ML-r2SCAN on a learned potential's paths gives migration of the N vacancy in Ta2N3 (No. 62) (path: the easiest) a diffusion barrier of 1.68 eV.
ML-r2SCAN on a learned potential's paths gives migration of the W vacancy in W8Mo (No. 139) (path: the easiest) a diffusion barrier of 2.18 eV.
ML-r2SCAN on a learned potential's paths gives migration of the Mo vacancy in Nb7Mo6 (No. 166) (path: the easiest) a diffusion barrier of 1.51 eV.
ML-r2SCAN+U on a learned potential's paths predicts that Cd interstitial migration in Cd2FeNbO6 (No. 1) (ion charge: 3, path: the easiest) has a diffusion barrier of 0.50 eV.
ML-r2SCAN on a learned potential's paths gives Mg migration by the interstitial mechanism in CdMg7Se8 (F-43m) (charge: 2, path: the easiest) a diffusion barrier of 0.99 eV.
ML-r2SCAN on a learned potential's paths predicts that migration of the O vacancy in Tl2Rh5O10 (No. 11) (path: the easiest) has a diffusion barrier of 1.35 eV.
ML-r2SCAN on a learned potential's paths predicts that migration of the Th vacancy in Th5Ge3 (No. 15) (path: the easiest) has a diffusion barrier of 0.98 eV.
ML-HSE06 on a learned potential's paths gives Co migration by the interstitial mechanism in RbCo5S8 (C2/m) (charge: 1, path: the easiest) a diffusion barrier of 1.21 eV.
ML-r2SCAN+U on a learned potential's paths predicts that Bi migration by the vacancy mechanism in BiTiO3 (Pnma) (charge: 3, path: the easiest) has a diffusion barrier of 2.38 eV.
ML-HSE06 on a learned potential's paths gives Se interstitial migration in HgZnSe2 (No. 160) (path: the easiest) a diffusion barrier of 0.22 eV.
ML-r2SCAN+U on a learned potential's paths gives Sc interstitial migration in Sc10ZnS3O24 (No. 5) (ion charge: 3, path: the easiest) a diffusion barrier of 2.13 eV.
ML-r2SCAN on a learned potential's paths gives O migration by the vacancy mechanism in LiNi3AlO5 (C2/m) (path: the easiest) a diffusion barrier of 1.70 eV.